Machine-learning estimates, not calculations

Cu3Sn(001) grown on Ti3AlC(100) was studied in ML-predicted r2SCAN+rVV10, where its work of separation equals 2.5 J/m².

SrGa4(112) grown on PrMg(100) was studied in ML-predicted r2SCAN+rVV10, where its work of separation equals 2 J/m².

Al(111) on InTaO4(010) (wolframite structure) was studied in ML-predicted r2SCAN+rVV10 (remark: this method failed a lab check: a work of adhesion's change between two substrates), where its work of separation equals 1.7 J/m².

Within ML-predicted r2SCAN+rVV10, RuIn3(001) grown on LiCl(100) is found to have a work of separation of 0.3 J/m².

ThP(100) grown on NdCd(100) was studied in ML-predicted r2SCAN+rVV10, where its work of separation equals 1.7 J/m².

Within ML-predicted r2SCAN+rVV10, P63/mmc AuSn(10-10) on Pnma BaCu2Se2(100) (remark: this method failed a lab check: work of separation) is found to have a work of separation of 1.3 J/m².

KLaTe2(10-11) grown on InPS4(100) was studied in ML-predicted r2SCAN+rVV10, where its work of separation equals 0.2 J/m².

IrGe4(0001) grown on TiSe2(0001) was studied in ML-predicted r2SCAN+rVV10, where its work of separation equals 1 J/m².

TaSi2(10-10) grown on TiSe(10-10) was studied in ML-predicted r2SCAN+rVV10, where its work of separation equals 1.8 J/m².

ScGe2(001) grown on CuBSe2(101) was studied in ML-predicted r2SCAN+rVV10 (remark: this method failed a lab check: work of separation), where its work of separation equals 1.4 J/m².

a CuPd(110)/HfSiO4(101) stack was studied in ML-predicted r2SCAN+rVV10 (remark: this method failed a lab check: a work of adhesion's change between two substrates), where its work of separation equals 1.3 J/m².

Within ML-predicted r2SCAN+rVV10, a Sb(0001)/4H-type SiC(11−20) stack (remark: this method failed its lab check) is found to have a work of separation of 0.9 J/m².

Within ML-predicted r2SCAN+rVV10, Ti2AlN(10-10) grown on Hf(10-10) is found to have a work of separation of 2.8 J/m².

Within ML-predicted r2SCAN+rVV10, monoclinic MoO2(100) grown on Al5C3N(0001) (remark: this method failed a lab check: work of separation) is found to have a work of separation of 1.5 J/m².

an Os(0001)/SrF2(110) stack was studied in ML-predicted r2SCAN+rVV10 (remark: this method failed a lab check: a work of adhesion's change between two substrates), where its work of separation equals 0.5 J/m².

Within ML-predicted r2SCAN+rVV10, R-3m Sb(0001) on R-3m KSmS2(0001) (remark: this method failed a lab check: work of separation) is found to have a work of separation of 0.2 J/m².